Machine-learning estimates for known or invented materials (not calculations).

crystal & space group & functional & heat of formation [eV per atom] \\
\hline
AlMo$_6$W$_5$ & Immm & ML-r2SCAN & 0.0 \\
Hf3InN & C2/m & ML-r2SCAN & -0.9 \\
Ti$_2$AlCu$_2$FZn$_2$ & P-4m2 & ML-r2SCAN & -0.7 \\
CaTbAl3O7 & Fmm2 & ML-r2SCAN & -3.4 \\